* amorphous Sn55In34Ga11 oxide: ML-r2SCAN+rVV10 (remark: a learned potential made the glass) ρ 6.59 g/cm3
* 58.2BaO–23.4La<sub>2</sub>O<sub>3</sub>–18.4B<sub>2</sub>O<sub>3</sub> glass (mol%): ML-r2SCAN+rVV10 (remark: a learned potential made the glass) ρ 5.26 g/cm3
* Sb<sub>46</sub>Bi<sub>21</sub>Te<sub>25</sub>Se<sub>8</sub> glass: ML-r2SCAN+rVV10 (remark: a learned potential made the glass) ρ 6.36 g/cm3
* 78.8TiO<sub>2</sub>–21.2Sc<sub>2</sub>O<sub>3</sub> glass (mol%): ML-r2SCAN+rVV10 (remark: a learned potential made the glass) ρ 3.92 g/cm3
* amorphous Si45Y33Ti18Al4 oxide: ML-r2SCAN+rVV10 (remark: a learned potential made the glass) ρ 3.67 g/cm3
* non-crystalline Ta<sub>43</sub>W<sub>33</sub>Ti<sub>24</sub>: ML-r2SCAN (remark: a learned potential made the glass) ρ 14.28 g/cm3
* Ge<sub>42</sub>Si<sub>12</sub>Se<sub>46</sub> glass: ML-r2SCAN+rVV10 (remark: a learned potential made the glass) ρ 4.42 g/cm3
* W<sub>0.31</sub>Hf<sub>0.27</sub>Sr<sub>0.23</sub>Al<sub>0.19</sub>O<sub>1.323</sub>N<sub>0.441</sub> glass: ML-r2SCAN+rVV10 (remark: a learned potential made the glass) ρ 6.56 g/cm3
* Sb<sub>44</sub>Ge<sub>40</sub>S<sub>16</sub> glass: ML-r2SCAN+rVV10 (remark: a learned potential made the glass) ρ 5.32 g/cm3
* Si<sub>0.65</sub>Mg<sub>0.3</sub>La<sub>0.05</sub>O<sub>1.324</sub>N<sub>0.234</sub> glass: ML-r2SCAN+rVV10 (remark: a learned potential made the glass) ρ 2.95 g/cm3
* amorphous Ta62Sc25Ti13 oxide: ML-r2SCAN+rVV10 (remark: a learned potential made the glass) ρ 6.63 g/cm3
* 72Ta<sub>2</sub>O<sub>5</sub>-15Bi<sub>2</sub>O<sub>3</sub>-13.1TiO<sub>2</sub> glass (mol%): ML-r2SCAN+rVV10 (remark: a learned potential made the glass) ρ 7.62 g/cm3